Machine-learning estimates, not calculations

| compound | theory | work of separation W$_{sep}$ [J m-2] |
|---|---|---|
| HfIr$_{3}$(110)/YRh$_{2}$(110) interface | surrogate r2SCAN+rVV10 | 5.35 |